Estimates for ideal, clean interfaces

Formula	Theory	Remark	Work of separation [J/m²]
fcc Cu (111)/rhombohedral MgPSe3 (0001)	ML-r2SCAN+rVV10	this method failed a lab check: work of separation	0.5
Pnma TlAgTe(101) on Pbca HfO2(011)	ML-r2SCAN+rVV10	-	0.9
orthorhombic CaSc2O4 (100)/SiC (111)B [F-43m]	ML-r2SCAN+rVV10	-	1.9
A15 Nb3Te (110)/monoclinic NbSb2 (001)	ML-r2SCAN+rVV10	-	3.6